Approximate values: calculated results with some random noise added.

The donor ionization energy (+1/0) obtained with approximate DFT-HSE06 for the Si_B-Si_B complex in h-boron nitride is 2.41 eV.
For the binding energy Eb (Fermi energy at mid-gap, energy released on pairing) of the F_O-Ti_Hf complex in hafnon (hafnium silicate), approximate DFT-HSE06 yields 0.3 eV.
The entry for the Si_Hf-V_Hf complex in monoclinic hafnia (P2₁/c) (remark: Si_Hf–v_Hf(-4) may not be converged; Si_Hf–v_Hf can rearrange into a lower defect; v_Hf(-4) may not be converged) records the approximate DFT-r2SCAN binding energy Eb (Si_Hf⁰ + V_Hf⁻⁴ → (Si_Hf-V_Hf)⁻⁴, energy released on pairing) as about 2.4 eV.
The table lists the approximate HSE06 (VASP, unrelaxed) E_seg (bulk → site) for a-Ti₀.₅₀Si₀.₅₀/Si interface model 5 with B_Si in plane 5 (site 2, 4 Si in the first shell) as -0.76 eV.
At the approximate DFT-r2SCAN level, the upper limit of the migration energy for three-dimensional diffusion for diffusion of the Si_Ti-V_Ti complex in hcp titanium (P6₃/mmc) is 1.62 eV.
Our approximate DFT-r2SCAN estimate of the site-energy difference ΔE (InAs interior − GaSb interior) for interstitial Cu at the InAs/GaSb(001) interface (impurity sheet density 1.33×10¹⁴ cm⁻²) is about -0.06 eV.
If you need the mean segregation energy ΔE_seg per point defect for a Σ27(552) Mo GB with S_i in cavity 1, approximate DFT-r2SCAN gives -2.7 eV.
